Estimates only: a machine-learned model predicted what each named method would give, and no value below is a calculation or measurement. Some random noise has been added.

For the relaxed adhesion energy (work per area to split the interface, minimized over which surface keeps the impurity) of CoAl(110) on TiSi2(001) (C54 structure) with 1.3e15 N atoms per square centimetre trapped beneath the film (remark: not checked against measurements), ML-estimated r2SCAN yields about 1.32 J/m2.
In this work, the capture energy (drop in energy on adding one neutral interstitial to the neutral cluster) for the dopant-decorated vacancy Te3V in silicon with a single Ta interstitial attached at the ML-estimated HSE06 level is 1.2 eV.
The table lists the ML-estimated r2SCAN+rVV10 relaxed work of separation (impurity left on the energetically preferred surface) for Pt3Sn(111) on rock salt-type TiC(001) with 9.3e14 H atoms per square centimetre between them (remark: this method has passed no lab check, and failed one on pairs that react) as 1.6 J/m².
The entry for a layer of La(111) on a substrate of Al-ended Ti3AlC2(0001) (312 MAX structure) with 3.8e14 atoms/cm² of O sandwiched between them (remark: not checked against measurements) records the ML-estimated r2SCAN relaxed work of separation (cost per unit area of detaching the film, with the impurity on the more favourable face) as 1.6 J/m2.
Within ML-estimated HSE06, the binding energy (energy released when two neutral defects form a neutral pair) for Se substituting for O in the first coordination shell of the vanadium interstitial in Sc2O3 (Ia-3) comes to about 0.0 eV.
When the NiGe/Ge(111) heterointerface hosting C at an interstitial site (remark: an idealized interface) is treated with ML-estimated r2SCAN, the segregation energy is -1.7 eV.
We report the ML-estimated r2SCAN interfacial dopant segregation energy for the Ga_Si substitutional defect at the junction of V3Pt and Si(111) (remark: an idealized interface) as about -0.6 eV.
What does ML-estimated HSE06 give for the binding energy (cost of moving the two defects far apart, all species neutral) of substitutional Sr on the Zn site and interstitial Nb side by side in zinc-blende ZnS? 1.3 eV.
Note that the ML-estimated HSE06 pair stabilization energy (energy saved by combining two neutral defects into a neutral complex) for a single H atom replacing Se adjacent to Cd occupying one W site in bulk 2H-WSe2 is about 1.2 eV.
The table lists the ML-estimated HSE06 defect binding energy (pair and separate parts all uncharged, positive means bound) for germanium containing the B_i defect and W on a host lattice site as nearest neighbours as about 2.5 eV.
For the ZrGe/Si(111) heterointerface hosting a single Ru interstitial (remark: an idealized interface), the solute segregation energy (energy with the dopant at its preferred interface site less that with it in the semiconductor) at the ML-estimated r2SCAN level of theory is -2.1 eV.
